Estimates from a network trained on simulations for real and hypothetical materials (not first-principles results)

formula & space group & case & functional & remark & result \\
\hline
crystalline V$_{3}$MoN$_{4}$ on top of amorphous ZrO$_{2}$, with 2 interfacial O atoms per nm² & - & - & ML-DFT-r2SCAN & a learned potential made the glass & work of separation W$_{sep}$ without relaxation 3.17 J/m^2 \\
Li2MgTl & Fm-3m & (210) surface & ML-DFT-r2SCAN & - & work function φ 3.41 eV \\